Surrogate-model predictions

When cubic ScSe(100) on top of hexagonal Co(10-11) is calculated with estimated r²SCAN+rVV10, the work of separation is 2.13 J/m². We ran estimated r²SCAN+rVV10 on orthorhombic Hf3AlN(001) on top of bcc Na(100) and found that its work of separation is 1.08 J/m². We ran estimated r²SCAN+rVV10 on rock-salt GdSb(100) on top of antiperovskite K3AuO(110) (remark: this method failed a lab check: work of separation) and found that its work of separation is 1.01 J/m². We ran estimated r²SCAN+rVV10 on hexagonal LaGa2(10-11) on top of hexagonal NbN(10-10) and found that its work of separation is 2.06 J/m². We ran estimated r²SCAN+rVV10 on bcc Nb(100) on top of monoclinic Nb2Se3(10-1) and found that its work of separation is 2.55 J/m². When anti-PbCl2-type Cs2S(100) on top of rhombohedral LaAlO3(01-12) is calculated with estimated r²SCAN+rVV10, the work of separation is 1.12 J/m². We ran estimated r²SCAN+rVV10 on Pnnm RuP2(101) on Pa-3 PtP2(100) and found that its work of separation is 3.42 J/m². When the Sr-ended SrHfO3(010)/RuAl(110) interface is calculated with estimated r²SCAN+rVV10 (remark: this method failed a lab check: a work of adhesion's change between two substrates), the work of separation is 0.95 J/m². We ran estimated r²SCAN+rVV10 on tetragonal Hf3Te2(001) on top of fluorite CaF2(110) (remark: this method failed a lab check: work of separation) and found that its work of separation is 0.29 J/m². We ran estimated r²SCAN+rVV10 on B2 HoRh(100) on top of orthorhombic LiC(011) (remark: this method failed a lab check: work of separation) and found that its work of separation is 1.68 J/m². We ran estimated r²SCAN+rVV10 on B2 TbMg(110) on top of cubic ScS(100) and found that its work of separation is 1.5 J/m². We ran estimated r²SCAN+rVV10 on hexagonal Co(10-10) on top of orthorhombic Rb2P3(111) (remark: this method failed a lab check: work of separation) and found that its work of separation is 1.51 J/m². We ran estimated r²SCAN+rVV10 on cubic CaTe(100) on top of orthorhombic MgB4(101) and found that its work of separation is 1.04 J/m². We ran estimated r²SCAN+rVV10 on cubic RuAl(110) on top of cubic Lu2O3(110) (remark: this method failed a lab check: work of separation) and found that its work of separation is 1.44 J/m². We ran estimated r²SCAN+rVV10 on the TaC(001)/Ta(110) interface (remark: this method has passed no lab check, and failed one on pairs that react) and found that its work of separation is 3.95 J/m². When tetragonal YB4(100) on top of cubic Mg2Sn(111) is calculated with estimated r²SCAN+rVV10 (remark: this method failed a lab check: work of separation), the work of separation is 1.64 J/m². We ran estimated r²SCAN+rVV10 on tetragonal Zr2Ni(101) on top of rhombohedral KPrO2(10-14) (remark: this method failed a lab check: work of separation) and found that its work of separation is 1.13 J/m². When orthorhombic SrH2(100) on top of tetragonal ZnCN2(110) is calculated with estimated r²SCAN+rVV10, the work of separation is 0.72 J/m². We ran estimated r²SCAN+rVV10 on tetragonal Ba2OTe(001) on top of cubic Tl2PtCl6(100) and found that its work of separation is 0.42 J/m². When orthorhombic As2O5(100) on top of cubic Si(100) is calculated with estimated r²SCAN+rVV10, the work of separation is 2.73 J/m². We ran estimated r²SCAN+rVV10 on Hf(0001) on TaB(101) (CrB structure) (remark: this method has passed no lab check, and failed one on pairs that react) and found that its work of separation is 4.3 J/m². We ran estimated r²SCAN+rVV10 on orthorhombic Ir3Si4(100) on top of rock-salt PaAs(100) and found that its work of separation is 2.22 J/m². We ran estimated r²SCAN+rVV10 on rhombohedral GaF3(0001) on top of foordite SnNb2O6(100) and found that its work of separation is 0.48 J/m². We ran estimated r²SCAN+rVV10 on bcc W(100) on top of α-Pa(101) and found that its work of separation is 5.6 J/m². When I41/amd ScVO4(110) on R-3c AlF3(10-11) is calculated with estimated r²SCAN+rVV10, the work of separation is 1.07 J/m². When orthorhombic NiSi(001) on top of fcc Ac(111) is calculated with estimated r²SCAN+rVV10, the work of separation is 2.68 J/m². We ran estimated r²SCAN+rVV10 on tetragonal CuAlSe2(110) on top of tetragonal AlGaAs2(100) [zincblende (110)] and found that its work of separation is 1.54 J/m². We ran estimated r²SCAN+rVV10 on pyrite-type PdAs2(110) on top of rhombohedral PdCoO2(01-12) and found that its work of separation is 1.46 J/m². When Im-3m V(110) on I-42d CuInSe2(110) is calculated with estimated r²SCAN+rVV10 (remark: this method failed a lab check: work of separation), the work of separation is 2.74 J/m². We ran estimated r²SCAN+rVV10 on tetragonal TiAlN2(001) [rock salt (100)] on top of trigonal SrZn2P2(0001) (remark: this method failed a lab check: work of separation) and found that its work of separation is 1.26 J/m². We ran estimated r²SCAN+rVV10 on orthorhombic Ru2Si(100) on top of monoclinic Ir4Si5(100) and found that its work of separation is 4.16 J/m². We ran estimated r²SCAN+rVV10 on I4/mmm HfH2(101) on Im-3m Mo(110) and found that its work of separation is 3.61 J/m².